compound	theory	remark	work of separation [J/m^2]
NaCl-type ThGe (100)/cubic SrF2 (110) interface	ML-r2SCAN+rVV10	this method failed a lab check	0.73
orthorhombic InVO4 (001)/rhombohedral LaAlO3 (01-12) interface	ML-r2SCAN+rVV10	this method failed a lab check	1.97
Pm-3n V3Sb(110) on Pnma Mg2SiO4(100)	ML-r2SCAN+rVV10	this method failed a lab check	1.93
rhombohedral PdCoO2 (01-12)/hexagonal CdS (10-10) interface	ML-r2SCAN+rVV10	this method failed a lab check	0.84
tetragonal Ta2Si (101)/rock-salt InTe (111) interface	ML-r2SCAN+rVV10	this method failed a lab check	2.16
1T'-MoTe2 (001)/hexagonal Ta2GaC (0001) interface	ML-r2SCAN+rVV10	this method failed a lab check	1.95
α-Ga (001)/tetragonal Ag4SiO4 (101) interface	ML-r2SCAN+rVV10	this method failed a lab check	1.80
tetragonal Ta2B (001)/orthorhombic InGaN2 (010) [wurtzite (10-10)] interface	ML-r2SCAN+rVV10	this method failed a lab check	3.77
Pm-3n V3Sn(110) on Pm-3m CsPbBr3(100)	ML-r2SCAN+rVV10	this method failed a lab check	2.06
cubic Dy2O3 (110)/rock-salt HoN (100) interface	ML-r2SCAN+rVV10	this method failed a lab check	1.35
Fm-3m Rb2Te(111) on R-3c Al2O3(0001)	ML-r2SCAN+rVV10	this method failed a lab check	0.97
tetragonal Sr2Nb5O9 (001)/chalcopyrite CuAlTe2 (001) interface	ML-r2SCAN+rVV10	this method failed a lab check	0.90
orthorhombic V3B4 (110)/hexagonal WSe2 (0001) interface	ML-r2SCAN+rVV10	this method failed a lab check	0.77
tetragonal NbPd3 (001)/anti-Ruddlesden-Popper Ca4P2O (101) interface	ML-r2SCAN+rVV10	this method failed a lab check	1.95
cubic BaF2 (110)/orthorhombic AlInN2 (100) [wurtzite (11-20)] interface	ML-r2SCAN+rVV10	this method failed a lab check	1.10
hexagonal Ru (0001)/tetragonal SnO2 (101) interface, coincidence cell 2	ML-r2SCAN+rVV10	this method failed a lab check	2.67